Estimates for ideal, clean interfaces

a cubic PrPt2 (100)/cubic SnF3 (100) stack was studied in ML-estimated r2SCAN+rVV10 (remark: this method failed a lab check: work of separation), where its work of separation equals 2.69 J/m².
Within ML-estimated r2SCAN+rVV10, I4/m Nb5Te4(110) on Cmc21 WP2(111) is found to have a work of separation of 1.17 J/m².
a cubic TiRu (110)/cubic ytterbium (100) stack was studied in ML-estimated r2SCAN+rVV10, where its work of separation equals 2.64 J/m².
Within ML-estimated r2SCAN+rVV10, P63/mmc Cd(0001) on Cmc21 BaZnF4(110) (remark: this method failed a lab check: work of separation) is found to have a work of separation of 0.36 J/m².
a cubic Ti3InN (110)/cubic YbIn (100) stack was studied in ML-estimated r2SCAN+rVV10, where its work of separation equals 3.02 J/m².
I41/amd GdVO4(100) on I41/amd TbVO4(100) was studied in ML-estimated r2SCAN+rVV10, where its work of separation equals 1.54 J/m².
Within ML-estimated r2SCAN+rVV10, an orthorhombic TaNi3 (010)/monoclinic SrBi2O4 (100) stack (remark: this method failed a lab check: work of separation) is found to have a work of separation of 1.51 J/m².
a cubic thorium (100)/silica (100) (I-42d) stack was studied in ML-estimated r2SCAN+rVV10 (remark: this method failed a lab check: work of separation), where its work of separation equals 2.65 J/m².
Within ML-estimated r2SCAN+rVV10, P6/mmm SrPd5(0001) on Fm-3m Th(100) is found to have a work of separation of 4.39 J/m².
an orthorhombic TaNi3 (001)/cubic copper (111) stack was studied in ML-estimated r2SCAN+rVV10, where its work of separation equals 4.1 J/m².
a tetragonal NbPd3 (112)/tetragonal copper indium diselenide (101) stack was studied in ML-estimated r2SCAN+rVV10 (remark: this method failed a lab check: work of separation), where its work of separation equals 1.87 J/m².
P4/mbm V3B2(100) on Imm2 Cu2SnTe3(010) was studied in ML-estimated r2SCAN+rVV10, where its work of separation equals 2.41 J/m².
a cubic HfMo2 (100)/trigonal strontium metaantimonate (10-12) stack was studied in ML-estimated r2SCAN+rVV10 (remark: this method failed a lab check: work of separation), where its work of separation equals 3.97 J/m².
Within ML-estimated r2SCAN+rVV10, I4/mmm Sr4P2O(001) on R-3c GaF3(10-14) is found to have a work of separation of 1.44 J/m².
Within ML-estimated r2SCAN+rVV10, a tetragonal Y2BiO2 (001)/cubic niobium nitride (100) stack is found to have a work of separation of 1.61 J/m².
Within ML-estimated r2SCAN+rVV10, Ca(111) on CoSi(001) (FeSi structure) (remark: this method has passed no lab check, and failed one on pairs that react) is found to have a work of separation of 2.57 J/m².
Within ML-estimated r2SCAN+rVV10, P42/mnm MgF2(101) on Fm-3m CaTe(100) is found to have a work of separation of 0.83 J/m².
Within ML-estimated r2SCAN+rVV10, an orthorhombic Nb3B4 (001)/tetragonal bismuth oxyselenide (101) stack (remark: this method failed a lab check: work of separation) is found to have a work of separation of 2.9 J/m².
Within ML-estimated r2SCAN+rVV10, a hexagonal copper scandium oxide (11-20)/cubic aluminum phosphide (110) stack is found to have a work of separation of 1.21 J/m².
a cubic TbZn (100)/hexagonal tantalum disilicide (10-10) stack was studied in ML-estimated r2SCAN+rVV10, where its work of separation equals 3.54 J/m².
Within ML-estimated r2SCAN+rVV10, P4/nmm LaSF(101) on Pmna PdP2O6(210) is found to have a work of separation of 2.1 J/m².
Within ML-estimated r2SCAN+rVV10, an orthorhombic Ru4Si3 (001)/trigonal titanium ditelluride (0001) stack is found to have a work of separation of 1.11 J/m².
P6/mmm YCu5(10-10) on I41/a HfGeO4(001) was studied in ML-estimated r2SCAN+rVV10 (remark: this method failed a lab check: work of separation), where its work of separation equals 2.56 J/m².
a hexagonal AlTi4N3 (0001)/cubic FeNi3 (110) stack was studied in ML-estimated r2SCAN+rVV10, where its work of separation equals 5.17 J/m².